| Crystal | Space group | Case | Theory | Remark | Result |
|---|---|---|---|---|---|
| Pr4Si3S12 | R3c | - | ML-DFT-HSE06 | 4f levels left out | predicted band gap E_g 3.28 eV |
| Sc4SiTe | C2/c | Si migration by the interstitial mechanism, path: the easiest | ML-r2SCAN on a learned potential's paths | - | activation barrier for hopping 1.36 eV |
| Sc2MgGeO6 | R-3 | (10-14) surface, from the bulk band edges | ML-DFT-r2SCAN | - | ionization energy 7.51 eV |
| Li5FePd6 | Immm | - | ML-DFT-r2SCAN | - | predicted band gap E_g 0.00 eV |
| HgMn2As2 | R-3m | (10-14) surface | ML-r2SCAN+rVV10 | - | specific surface energy 0.59 J m-2 |
| PdCuAu3 | Cm | - | ML-DFT-r2SCAN | - | electron-phonon resistivity at 300 K 3.87 μΩ·cm |
| Cs3Ta2Br9 | P63/mmc | - | ML-r2SCAN+rVV10 | without LO-TO splitting | ω_max(Γ) 242 cm⁻¹ |
| Ca3LaMg4Ga2Rh2 | P-4m2 | - | ML-PBEsol + spin-orbit coupling | - | electron-phonon resistivity at 300 K 42.8 μΩ·cm |
| Sc11Sb3O24 | P1 | - | ML-DFT-r2SCAN | - | electronic part of the relative permittivity at the r²SCAN level 4.26 |
| melt-quenched amorphous AlSiYOx (Al:Si:Y = 60:21:19) | - | - | ML-DFT-HSE06 | a learned potential made the glass | predicted bandgap energy with band tails included 5.48 eV |
| Rb2LiAsO4 | Cmc21 | - | ML-DFT-r2SCAN | - | high-frequency dielectric constant 2.56 |
| ZnGeSiP3 | P312 | (11-22) surface | ML-BEEF-vdW, on RPBE's structures | - | energy of adsorption E_ad of oxygen at the BEEF-vdW level -0.47 eV |